Machine-learning estimates for known or invented materials:

Calculations on K4MgBr6 [R-3c] with ML-r2SCANh (remark: without LO-TO splitting) yield an ω_max(Γ) of 236 1/cm.

With ML-r2SCAN+rVV10, we obtain for ruthenium(0001)/yttrium monosilicide (111) (CrB structure) (remark: this method failed a lab check) an ideal work of separation of 3.61 J/m^2.

With ML-PBEsol, we obtain for Co5Tl2P2 [#139] an incompressibility of 94 GPa.

Calculations on CaIrCoGa [#38] with ML-r2SCAN yield a free-carrier plasma frequency of 2.93 eV.

With ML-r2SCAN, we obtain for Si3Sb2O9 [#113] a formation energy per atom of -2.40 eV per atom.

With ML-PBE0, we obtain for Fr6PbF8 [#13] a static dielectric constant of 11.4.

Calculations on Nb0.88Y0.12O2.38 glass with ML-r2SCAN+rVV10 (remark: a learned potential made the glass) yield a Young's modulus (Y) of 70 GPa.

With ML-r2SCAN+rVV10, we obtain for MgHfSiOxNy glass (Mg:Hf:Si = 70:19:11, O:N = 90:10) (remark: a learned potential made the glass) a formation energy per atom of -2.91 eV per atom.

With ML-r2SCAN, we obtain for PtGaIrSe4 [P4122] a shear modulus of 43.6 GPa.

Calculations on TlGaS2 (thallium gallium sulfide) [#14] with ML-r2SCAN yield a static dielectric constant of 22.9.

With ML-r2SCAN+rVV10, we obtain for orthorhombic magnesium silicon nitride (120)/cubic yttrium phosphide (100) (remark: this method failed a lab check) an ideal work of separation of 1.33 J/m^2.

Calculations on Na13In2Ge7B18 [#11] with ML-r2SCAN yield a shear modulus of 31.0 GPa.